{"formula": "K₄BN₂Cl", "sg": "P1̄, triclinic", "xc": "ML-DFT-HSE06", "estimated band gap [eV]": 2.31}
{"formula": "FeTaO5", "sg": "Aem2", "xc": "ML-G0W0 with spin-orbit coupling", "estimated band gap [eV]": 1.85}
{"formula": "Ba₂NiPuO₆ (barium nickel plutonium oxide)", "sg": "P3̄m1, trigonal", "xc": "ML-DFT-HSE06", "estimated band gap [eV]": 2.43}
{"formula": "Mg₂CdS₃ (magnesium cadmium sulfide)", "sg": "Cc, monoclinic", "xc": "ML-HSE06 with spin-orbit coupling", "estimated band gap [eV]": 3.62}
{"formula": "Ni₃CrSe₂S₂", "sg": "Cmm2, orthorhombic", "xc": "ML-DFT-HSE06", "estimated band gap [eV]": 0.00}
{"formula": "Y₇PdTe₅ (yttrium palladium telluride)", "sg": "Cmcm, orthorhombic", "xc": "ML-DFT-HSE06", "estimated band gap [eV]": 0.00}
{"formula": "Pu₂CuSe₂ (plutonium copper selenide)", "sg": "P2₁/m, monoclinic", "xc": "ML-DFT-HSE06", "estimated band gap [eV]": 0.00}
{"formula": "Li2Hf3O7", "sg": "Pnnm", "xc": "ML-DFT-HSE06", "estimated band gap [eV]": 5.80}
{"formula": "Rb₆As₂TeSe₃Ni₄", "sg": "Cm, monoclinic", "xc": "ML-DFT-HSE06", "estimated band gap [eV]": 1.55}
{"formula": "potassium pentafluoroantimonate(III)", "sg": "C2/c, monoclinic", "xc": "ML-GW (G0W0@r2SCAN)", "estimated band gap [eV]": 8.02}
{"formula": "RbCoF3", "sg": "P63/mmc", "xc": "ML-DFT-HSE06", "estimated band gap [eV]": 5.00}
{"formula": "Mg3CdSe4", "sg": "I4/mmm", "xc": "ML-DD-r2SCANH with spin-orbit coupling", "estimated band gap [eV]": 1.52}
{"formula": "manganese(II) sulfite", "sg": "P2₁/c, monoclinic", "xc": "ML-DFT-HSE06", "estimated band gap [eV]": 5.52}
{"formula": "Fr₂KNb₃F₁₂ (francium potassium niobium fluoride)", "sg": "R3̄m, rhombohedral", "xc": "ML-DFT-HSE06", "estimated band gap [eV]": 1.68}
{"formula": "C₂H₉N₄AgO₃S", "sg": "P1̄, triclinic", "xc": "ML-DFT-HSE06", "estimated band gap [eV]": 4.67}
{"formula": "Cr₃OsO₆F₂", "sg": "P2, monoclinic", "xc": "ML-DFT-HSE06", "estimated band gap [eV]": 1.71}
{"formula": "SrGa₂O(BO₃)₂", "sg": "R3̄c, rhombohedral", "xc": "ML-DFT-HSE06", "estimated band gap [eV]": 5.82}
{"formula": "C₂H₈ClN₅O", "sg": "P1̄, triclinic", "xc": "ML-DFT-HSE06", "estimated band gap [eV]": 5.51}
{"formula": "TbTa₂BiO₈ (terbium tantalum bismuth oxide)", "sg": "P1̄, triclinic", "xc": "ML-DFT-HSE06", "remark": "4f levels left out", "estimated band gap [eV]": 4.57}
{"formula": "Cs₁₂La₂Fe₇CoS₆O₁₅", "sg": "Ima2, orthorhombic", "xc": "ML-DFT-HSE06", "estimated band gap [eV]": 2.62}
{"formula": "C₁₆H₁₀ClNO₂", "sg": "P1̄, triclinic", "xc": "ML-DFT-HSE06", "estimated band gap [eV]": 3.06}
{"formula": "C₁₇H₁₀N₂O₄", "sg": "P1̄, triclinic", "xc": "ML-DFT-HSE06", "estimated band gap [eV]": 2.77}
{"formula": "Si3WP2O12", "sg": "R-3c", "xc": "ML-DFT-HSE06", "estimated band gap [eV]": 2.37}
{"formula": "Rb₇K₂Pt₂C₄I₅", "sg": "P2₁/m, monoclinic", "xc": "ML-DFT-HSE06", "estimated band gap [eV]": 1.70}
{"formula": "Ti₃H₂Ru₃", "sg": "C2, monoclinic", "xc": "ML-DFT-HSE06", "estimated band gap [eV]": 0.00}
{"formula": "Li2NiGeO4", "sg": "Pmn21", "xc": "ML-DD-r2SCANH with spin-orbit coupling", "estimated band gap [eV]": 5.79}
{"formula": "Fr₂YInCl₆ (francium yttrium indium chloride)", "sg": "Fm3̄m, cubic", "xc": "ML-DFT-HSE06", "estimated band gap [eV]": 4.16}
{"formula": "Rb₅Li₃Ba₄Mg₄H₂₄", "sg": "R3m, rhombohedral", "xc": "ML-DD-RSH-CAM with spin-orbit coupling", "estimated band gap [eV]": 4.52}
{"formula": "K2H7As3O9", "sg": "P-1", "xc": "ML-DFT-HSE06", "estimated band gap [eV]": 6.22}
{"formula": "Ge5Zr6", "sg": "P-3m1", "xc": "ML-DFT-HSE06", "estimated band gap [eV]": 0.00}
{"formula": "La8B3C2I10N", "sg": "C2/m", "xc": "ML-DFT-HSE06", "estimated band gap [eV]": 0.05}
{"formula": "Sr₃Li₂CdGe₂O₁₀", "sg": "Pc, monoclinic", "xc": "ML-DFT-HSE06", "estimated band gap [eV]": 4.04}